These calculated values have been blurred a little, so none is exact

| Formula | System | Method | Binding energy at E_F = mid-gap [eV] |
|---|---|---|---|
| 4H-SiC | C on Si's site next to O on C's site | approximate HSE06 | 1.8 |